Estimated by a model fitted to DFT

* rhombohedral PdCoO2(0001)/rhombohedral KYS2(10-14) junction: ML-predicted r2SCAN+rVV10 (remark: this method failed a lab check: work of separation) work of separation per unit area 1.89 J m⁻²
* monoclinic HgCdO2(11-1)/tetragonal MnF2(110) junction: ML-predicted r2SCAN+rVV10 work of separation per unit area 0.74 J m⁻²
* P63/mmc MnAs(10-10) on P6/mmm ZrB2(10-11): ML-predicted r2SCAN+rVV10 work of separation per unit area 2.07 J m⁻²
* Ga(010)/Li2O(111): ML-predicted r2SCAN+rVV10 (remark: this method failed a lab check: a work of adhesion's change between two substrates) interface separation energy 0.52 J m⁻²
* P-31m Ta2N(10-10) on P42/mmc PtS(112): ML-predicted r2SCAN+rVV10 (remark: this method failed a lab check: work of separation) work of separation per unit area 3.42 J m⁻²
* cubic Co2MnSi(110)/orthorhombic ScSi(010) junction: ML-predicted r2SCAN+rVV10 work of separation per unit area 2.85 J m⁻²
* cubic ZrRh3(111)/hexagonal MnAs(10-10) junction: ML-predicted r2SCAN+rVV10 work of separation per unit area 2.83 J m⁻²
* D03 Fe3Al(100)/cubic TiNiSn(100) junction: ML-predicted r2SCAN+rVV10 (remark: this method failed a lab check: work of separation) work of separation per unit area 3.43 J m⁻²
* L12 NbRh3(110)/cubic HoTl(100) junction: ML-predicted r2SCAN+rVV10 work of separation per unit area 4.58 J m⁻²
* Fm-3m NiSi2(111) on Fm-3m PtSn2(110): ML-predicted r2SCAN+rVV10 work of separation per unit area 1.59 J m⁻²
* fcc Au(110)/half-Heusler LiZnP(110) junction: ML-predicted r2SCAN+rVV10 (remark: this method failed a lab check: work of separation) work of separation per unit area 1.71 J m⁻²
* TaN(11-20) [P-62m]/B2 PrMg(110) junction: ML-predicted r2SCAN+rVV10 work of separation per unit area 2.82 J m⁻²
* antiperovskite Ti3AlN(100)/cubic ScS(100) junction: ML-predicted r2SCAN+rVV10 work of separation per unit area 1.53 J m⁻²
* cubic V3Sn(110)/cubic MgTe2(100) junction: ML-predicted r2SCAN+rVV10 (remark: this method failed a lab check: work of separation) work of separation per unit area 3.12 J m⁻²
* cubic ZrMo2(111)/orthorhombic IrSi(010) junction: ML-predicted r2SCAN+rVV10 work of separation per unit area 4.85 J m⁻²
* Pm-3m HfRu(110) on F-43m CdTe(111)A: ML-predicted r2SCAN+rVV10 (remark: this method failed a lab check: work of separation) work of separation per unit area 1.65 J m⁻²
* C15 YRh2(110)/rhombohedral LaAlO3(10-14) junction: ML-predicted r2SCAN+rVV10 (remark: this method failed a lab check: work of separation) work of separation per unit area 1.88 J m⁻²
* hexagonal Ru7B3(10-10)/orthorhombic Pd2B(010) junction: ML-predicted r2SCAN+rVV10 work of separation per unit area 4.08 J m⁻²
* hexagonal PtSn(10-11)/orthorhombic V2B3(010) junction: ML-predicted r2SCAN+rVV10 work of separation per unit area 3.88 J m⁻²
* orthorhombic Ir3Si4(100)/rutile RuO2(100) junction: ML-predicted r2SCAN+rVV10 work of separation per unit area 2.89 J m⁻²
* cubic CdS(111)B/InSe(0001) [P-6m2] junction: ML-predicted r2SCAN+rVV10 work of separation per unit area 0.38 J m⁻²
* hexagonal CuScO2(10-10)/tetragonal AgInSe2(103) junction: ML-predicted r2SCAN+rVV10 work of separation per unit area 0.78 J m⁻²
* Fm-3m Au(100) on Fm-3m PbF2(110): ML-predicted r2SCAN+rVV10 (remark: this method failed a lab check: work of separation) work of separation per unit area 0.54 J m⁻²
* orthorhombic IrSi(101)/hexagonal AuSn(10-10) junction: ML-predicted r2SCAN+rVV10 work of separation per unit area 2.01 J m⁻²